Learned estimates of DFT results for possibly hypothetical materials

ML-r2SCAN run on Mg2P4SnTi in #82 finished: optical dielectric constant calculated with r2SCAN = 8.8
ML-r2SCAN run on Cs2H8Hg3I6Ra3 in #8 finished: high-frequency dielectric constant = 3.73
ML-HSE06, on the structure from r2SCAN run on Bi3O16Si2Ta3 in #2 finished: high-frequency dielectric constant = 4.46
ML-r2SCAN run on B2Li3LuO6 in #147 finished: high-frequency dielectric constant = 2.85
ML-r2SCAN run on Ga3Nd3NiSc2Se7Te6 in #12 finished: optical dielectric constant calculated with r2SCAN = 9.6
ML-HSE06 run on AsHfPSe6 in #8 finished: high-frequency dielectric constant = 8.3
ML-r2SCAN run on Hg5In2S8 in #5 finished: high-frequency dielectric constant = 7.49
ML-r2SCAN and r2SCAN+rVV10 run on MgZrAs2Se6 in R-3m finished: high-frequency dielectric constant = 14.3